Learned estimates of DFT results (not simulated directly)

Formula; Symmetry; System; Method; Remark; Result
RuLi3Cl6; R-3m, #166; -; ML-r²SCAN+rVV10; -; magnetisation μ0M 0.046 T
Rb2U3O14Hf2; P4mm, #99; -; ML-r²SCAN shifted to the HSE06 gap + SOC; -; absorption threshold for vertical transitions at α = 10 μm⁻¹ 4.35 eV
Ga2PtY6; Amm2, #38; -; ML-r2SCAN; -; volume-normalized absorption cross section of a small nanosphere in water (700–1350 nm) 5.99 μm²/μm³
Ca2RaF8; C2/m, #12; -; ML-r²SCAN shifted to the HSE06 gap; -; Δn(589 nm) 0.78
ZnCaF4; C2/c, #15; at 300 K; ML-r2SCAN; -; lattice part of the thermal conductivity along c 3.00 W/mK
V4Nb2TbHO16; R-3c, #167; -; ML-r²SCAN shifted to the HSE06 gap; -; reciprocal dispersive power 18.0
CoCs3F6; P-1, #2; -; ML-r²SCAN+U shifted to the HSE06 gap; -; estimated E_onset − Eg 0.277 eV
CoLiPO4; P21/c, #14; -; ML-r²SCAN+U; -; mean-field transition temperature TMF 10.8 K
Al2Pd4TiSc; P4/mmm, #123; -; ML-r2SCAN; -; C13 142 GPa
RaNbF7; Pa-3; interstitial F; ML-HSE06; further charges may be stable; (0/+1) donor level below the conduction band 5.42 eV
Pd6ZnU6Hf3Se8; P4mm, #99; -; ML-r2SCAN; -; lowest plasmon frequency 16.3 eV
In2Cu2Se3S; C2, #5; -; ML-r²SCAN+rVV10; -; vibrational free energy F_vib at T = 600 K -184 meV atom⁻¹
Ir6Bi4O19; I23, #197; -; ML-r2SCAN; -; B/G 2.27
FrGe4Mn3O12; P-1, #2; -; ML-r²SCAN+U; -; magnetisation μ0M 0.040 T
ZnAuSm; F222, #22; -; ML-r2SCAN; -; ε2^inter(2 eV) 13.0
Cd2Ge2AsP3; C2; (001) surface, from the bulk band edges; ML-r2SCAN; -; electron affinity χ 3.88 eV